Estimates, from a fitted model

Columns: ML-estimated high-frequency dielectric constant; ML-estimated total thermal conductivity [W/mK]; ML-estimated bulk modulus [GPa]; ML-estimated mean atomic volume [Å³ per atom]
scandium bromide: 3.78 1.70 15 30.5
As8CaNi2O26Zn9: 3.42 1.74 78 13.46
CBr: 3.60 2.70 12 21.3
AlLaTe3: 8.7 0.75 40 32.0
F5LaSr: 2.38 2.38 79 14.57
Eu2MgO4: 4.23 5.2 140 13.20
Mo2Na2O7: 3.35 2.18 42 14.08
AsCRbSe: 4.06 1.23 13 29.0
BaGaO4Y: 3.69 2.46 110 14.95
Al0.64C0.013In0.117Ga0.23N: 4.53 11.1 190 11.22
LaCu4P12: 14.6 3.43 90 17.25
MnBi0.2Sb1.8Te4: 30.0 1.10 30 30.4
La2MoN4: 7.3 4.61 110 16.06
K0.94Na0.06N3: 2.69 2.02 19 16.53
CuS2Zn: 7.7 10.3 80 18.53
CuPTe2: 21.1 2.15 43 24.4
Li2PdS8Se2: 6.3 2.02 20 21.8
Ca2NSbZn: 8.8 2.56 62 21.5
ClCsI6Mn3: 3.89 0.54 14 37.6
H2S2Zn: 3.62 3.46 22 17.25
Sc0.039Al0.64In0.091Ga0.23N: 4.57 10.0 180 11.27
TlIn0.25Al0.75S2: 6.0 0.55 30 24.9
Ba2Sr2Fe12O22: 4.55 3.56 120 13.57
Al0.41In0.0475Sn0.0025Ga0.54N: 4.69 17.8 190 11.26
Yb0.8Mn0.2F3 (Pnma): 2.34 1.97 80 12.48
HgBr0.08Cl1.92: 3.56 0.486 16 27.9
Mn2Fe4P6H12O25: 2.76 2.12 60 10.18
As0.34InSb0.66: 14.0 7.0 51 32.0
FeS3Tb: 9.8 1.71 80 19.16
Rb3FeS3: 3.76 1.02 21 30.6
Al0.64Tl0.0013In0.1287Ga0.23N (P63mc): 4.58 12.1 180 11.27
In0.7416Ga0.1854Te: 12.8 0.80 28 30.7